Machine-learning estimates for real and hypothetical materials:

Crystal  Symmetry  System  Functional  Remark  Result
IrLiSeS  I2_12_12_1  -  ML-r2SCAN meta-GGA  -  static dielectric constant κ 14.1
Mn4Pd15Sn  P4/mmm  -  ML-r2SCAN meta-GGA  -  formation energy from the elements -0.38 eV atom⁻¹
Sc2Te3IrO3  P-4  Ir interstitial migration, path: the easiest  ML-r2SCAN on a learned potential's paths  -  diffusion barrier 0.78 eV
CdInPS  R3m  -  ML-r2SCAN meta-GGA  -  high-frequency dielectric constant ε∞ (r2SCAN) 7.49
BaBi2Br8  P2/c  -  ML-r2SCAN+rVV10  without LO-TO splitting  maximum zone-center phonon frequency (no LO-TO splitting) 184 cm⁻¹
GaAl3O6  P2_1  H_i  an ML model of the study of a defect (r2SCAN, against HSE06's band edges)  further charges may be stable  defect formation energy at mid-gap under the most favorable growth conditions 1.38 eV
CsCl-type ErAu  -  -  ML-r2SCAN meta-GGA  -  bulk modulus B 102 GPa
CrAg16W3O20  C2/c  -  ML-r2SCAN meta-GGA  -  bulk modulus B 64 GPa
Sc5Si3 on ZnTe(001)  -  -  ML-r2SCAN with HSE06 band edges  this method failed a lab check  ΦBn 0.97 eV
BaSrTiF6  P4mm  -  ML-r2SCAN+U  without LO-TO splitting  maximum zone-center phonon frequency (no LO-TO splitting) 478 cm⁻¹
(111) KTlLaF6 surface  Pmmm  -  ML-r2SCAN meta-GGA  -  surface formation energy 0.32 J m⁻²
Ti3MoC3  Cmcm  -  ML-r2SCAN meta-GGA  -  unscreened plasma frequency 3.02 eV
(010) SrB4S7 surface  Pmn2_1  from the bulk band edges  ML-r2SCAN meta-GGA  -  ionisation energy 5.65 eV
amorphous Hf21In2Te77  -  -  ML-r2SCAN with HSE06's shift  a learned potential made the glass; this method failed a lab check  estimated Tauc band gap 0.99 eV
BaSbO(BO3)  Pnma  -  ML-r2SCAN meta-GGA  -  hole effective mass 2.82 m₀
Ca2ZnRh2Sn3  Cm  -  ML-HSE06 hybrid DFT  -  estimated band gap 0.00 eV